These calculated values have been blurred a little, so none is exact

At the approximate HSE06 level, Y in place of one Al atom beside a Li_Al substitution in wurtzite AlN shows a binding energy (positive if they attract) (Li_Al(-1) + Y_Al(0) → Li_Al–Y_Al(-1)) of 0.27 eV. According to approximate HSE06, a zinc atom occupying a silicon site beside germanium on the silicon site in silicon has a binding energy with the Fermi level at the conduction band's bottom of -0.31 eV. At the approximate HSE06 level, the Ba-on-Hf substitution and the F-on-O substitution on neighbouring sites in monoclinic HfO2 (P21/c) (remark: the host may rearrange around Ba_Hf–F_O(+1); the host may rearrange around Ba_Hf(0)) shows a pair binding energy at total charge +1 of 0.62 eV. According to approximate HSE06, a single Nb atom replacing Zr with a vacant Zr site as its nearest neighbour in monoclinic ZrO2 (remark: the host may rearrange around Nb_Zr–v_Zr(0); the host may rearrange around v_Zr(-1); v_Zr can rearrange into a lower defect) has an energy lowering upon pairing, Nb_Zr(+1) + v_Zr(-1) → Nb_Zr–v_Zr(0) of 0.72 eV. According to approximate HSE06, a C atom occupying a S site next to a H interstitial in bulk 2H-MoS2 has a binding energy for all-neutral constituents of 3.05 eV. At the approximate HSE06 level, the first-neighbour pair formed by the Sc-on-Hf substitution and the Sc-on-Hf substitution in HfZrO4 (Pc) (an ordered alloy) shows a neutral complex dissociation energy of 0.78 eV. At the approximate HSE06 level, the nearest-neighbour configuration of Cl at a site normally held by S and the Ag_Zn substitutional defect in zinc-blende ZnS shows a binding energy (positive if they attract) (Fermi level at mid-gap) of 0.92 eV. According to approximate HSE06, S on O's site next to interstitial Zn in wurtzite ZnO has a binding energy (positive if they attract) (S_O(0) + Zn_i(+2) → S_O–Zn_i(+2)) of 0.65 eV. At the approximate HSE06 level, C occupying one N site directly beside C on the B sublattice in bulk hexagonal BN shows a Fermi-level-dependent binding energy at mid-gap of 3.25 eV. At the approximate HSE06 level, N at a site normally held by O immediately neighbouring a single N atom replacing O in ZrSiO4 (I41/amd) shows a binding energy, neutral complex from neutral partners of 1.28 eV. At the approximate HSE06 level, the Ge_La-V_La pair in hexagonal La2O3 (remark: the host may rearrange around Ge_La–v_La(+1); Ge_La–v_La can rearrange into a lower defect; the host may rearrange around v_La(0)) shows an energy gain upon Ge_La(+1) + v_La(0) → Ge_La–v_La(+1) of 0.74 eV. At the approximate HSE06 level, Si on N's site next to Si on N's site in β-Si3N4 shows a binding energy (positive if they attract) (Si_N(+1) + Si_N(+1) → Si_N–Si_N(+2)) of -0.43 eV. At the approximate HSE06 level, the N_O-Si_Hf pair in hafnon (HfSiO4) shows a binding energy (positive if they attract) (N_O(+3) + Si_Hf(0) → N_O–Si_Hf(+3)) of 3.7 eV. At the approximate HSE06 level, the Ca_Al-La_Al pair in alpha-Al2O3 (R-3c) (remark: the host may rearrange around Ca_Al–La_Al(+1)) shows a binding energy associated with Ca_Al(0) + La_Al(+1) → Ca_Al–La_Al(+1) of 0.59 eV. According to approximate HSE06, O on the F sublattice with substitutional O on the F site as its nearest neighbour in fluorite CaF2 (remark: the host may rearrange around O_F(+2)) has a complex binding energy with E_F at the host's own trapped hole's level of 3.11 eV. At the approximate HSE06 level, Cu at a site normally held by Ga with C at a site normally held by As as its nearest neighbour in ZB GaAs (remark: C_As–Cu_Ga(0) may not be converged) shows a pair binding energy for a Fermi level at the valence band's top of -0.6 eV.